Estimates, from a fitted model

# ML-estimated thermal conductivity k [W/(m K)]; ML-estimated Debye temperature [K]
Ag6SnO4(SeO4) (No. 141) is 1.13 236
Si0.98Ge0.02SeS is 3.69 188
Li3HoSb2 is 2.31 297
Zn3Si3N11P3 is 12.6 729
K0.1Tl2.9AsSe3 is 0.327 105
CrAgTe2 is 0.64 143
Cd0.99Ga0.01SnO3 is 7.1 401
AlGa2Pd3 (No. 62) is 33.6 316
FeMoO4F is 2.90 386
AgCl0.9Br0.1 is 0.57 155
CaBe2Sb2 (P-3m1) is 7.5 319
Ag2TeO4 is 1.51 210
Sr2MgP2 is 2.09 324
KYS1.5Se0.5O8 is 2.12 359
CuCr1.17Sn0.83S4 is 1.35 310
La2TeS2 (P-3m1) is 2.16 223
Ag8SiSe6 is 0.247 151
Mg2Ge0.67Si0.33 is 3.85 501
H4ZnMo3N8 is 4.54 384
NbGaO2 is 11.3 392
Cr3ICl14 is 1.08 190
K0.8Rb0.2Ga2Cu is 19.2 246
Ge0.8Sn0.2 is 7.9 309
CrGe2 is 3.87 467
Cd2Si is 7.4 273
RbK2I3 is 1.46 119
Al2Fe0.88Ni0.12O4 is 6.6 696
MgAs is 2.34 323
In2Mn0.18Se4Zn0.82 is 2.19 205
La3Ag2Br11 is 0.494 161
KCr(MoS4)2 is 2.15 228
Ce3Al3Cl2 is 6.2 268